These notes report only estimates from a machine-learned model of what the named methods would give, not calculations or measurements. Some random noise has been added.

For the segregation energy per dopant atom for Te on a host lattice site at the boundary between silicon (110) and a film of Sr5Ge3 (remark: an idealized interface), the ML-predicted r²SCAN value is -2.5 eV.
Question: For the Bi_Sr–Pd_Ti complex in tetragonal O3SrTi, what is the E_bind (neutral defects, positive = bound) in ML-predicted HSE06? Answer: about 2.92 eV.
The association energy (neutral pair from neutral constituents, positive means attraction) for Si on S's site next to Zr on Mo's site in 2H-MoS2 (P63/mmc), according to ML-predicted HSE06, is about 1.0 eV.
Method: ML-predicted r2SCAN+rVV10; property: work of separation (relaxed, with the impurity staying on whichever surface gives the lower energy); structure: the interface between osmium (0001) and fluorite-type calcium fluoride (111) containing 9.0 N atoms per square nanometre (remark: this method failed a lab check: a work of adhesion's change between two substrates); value: about 0.4 J/m².
According to ML-predicted r²SCAN, the relaxed work of adhesion for tungsten (110) deposited over 4.4e14 Cl atoms per square centimetre on hafnium oxide (001) (baddeleyite type) (remark: not checked against measurements) equals 0.1 J/m².
ML-predicted HSE06 predicts the binding energy (positive if they attract) (between neutral defects) for the Fe_i-S_i complex in zinc-blende SiGe (No. 216, modeled as an ordered alloy) to be 1.5 eV.
The ML-predicted HSE06 number for the cumulative binding energy of a single Zn3AsV defect in diamond-cubic germanium (remark: all defects neutral) is 4.4 eV.
For molybdenum (110) on thortveitite-type yttrium disilicate (110) with C at 12.6 atoms per nm² where the two meet (remark: not checked against measurements), we find the ML-predicted r²SCAN work of separation (relaxed, with the impurity staying on whichever surface gives the lower energy) to be 0.08 J/m².
Note on a single C interstitial at the boundary between silicon (111) and a film of VIr (remark: an idealized interface): segregation energy (minimum dopant energy over interface sites minus its energy within the semiconductor) with ML-predicted r²SCAN is -2.1 eV.
For a system consisting of the Pt2Ge (Fe2P type)/germanium (111) heterointerface hosting substitutional N on the Ge site (remark: an idealized interface), the ML-predicted r²SCAN dopant segregation energy (positive if the dopant prefers the semiconductor interior to every interface site) is about -0.8 eV.
